Calculated results with some random noise added

{"compound": "Hf0.5Zr0.5O2 in hafnia's polar orthorhombic form, with Hf and Zr in alternate (001) planes", "system": "nearest-neighbor pair of the Zr vacancy and a F_O substitution", "method": "approximate HSE06", "remark": "F_O–v_Zr can rearrange into a lower defect", "-1/-3 thermodynamic level below the CBM [eV]": 3.71}